Ta₇NaSi₂S₆ (space group R3m) was studied in ML-r2SCAN meta-GGA, where its net magnetic moment equals 0.000 μB per atom.
MoH2F6 (space group Pbca) was studied in ML-r²SCAN+U+rVV10, where its net magnetic moment equals 0.079 μB per atom.
Within ML-r²SCAN+rVV10, Ta₃Se₄Te₂ (space group Im3̄m) is found to have a net magnetic moment of 0.001 μB per atom.
Y₂MgSe₄ (space group Cmc2₁) was studied in ML-r2SCAN meta-GGA, where its net magnetic moment equals 0.000 μB per atom.